Estimates for ideal, clean interfaces

monoclinic strontium pyroborate (101)/trigonal silica(10-10) interface by estimated r²SCAN+rVV10 -> work of separation W<sub>sep</sub> 0.93 J m-2
Sr(111) on Ta2O5(110) (B-type pentoxide structure) by estimated r²SCAN+rVV10 (remark: this method failed a lab check: a work of adhesion's change between two substrates) -> work of separation W<sub>sep</sub> 1.86 J m-2
bcc niobium(100)/cubic Ca<sub>3</sub>SnO(100) interface by estimated r²SCAN+rVV10 (remark: this method failed a lab check: work of separation) -> work of separation W<sub>sep</sub> 1.53 J m-2
Fd-3m PrMg2(100) on Fm-3m Cs2GeF6(110) by estimated r²SCAN+rVV10 (remark: this method failed a lab check: work of separation) -> work of separation W<sub>sep</sub> 1.05 J m-2
hexagonal Pd<sub>2</sub>Ge(10-10)/orthorhombic antiperovskite Sr<sub>3</sub>SiO(001) interface by estimated r²SCAN+rVV10 (remark: this method failed a lab check: work of separation) -> work of separation W<sub>sep</sub> 1.78 J m-2
trigonal tantalum hemicarbide (01-11)/hexagonal pentatitanium trisilicide (10-11) interface by estimated r²SCAN+rVV10 -> work of separation W<sub>sep</sub> 3.79 J m-2
pyrite-type copper disulfide (110)/cubic trivanadium silicide (110) interface by estimated r²SCAN+rVV10 -> work of separation W<sub>sep</sub> 5.06 J m-2
tetragonal barium peroxide (110)/cubic Sc<sub>4</sub>C<sub>3</sub>(110) interface by estimated r²SCAN+rVV10 -> work of separation W<sub>sep</sub> 2.01 J m-2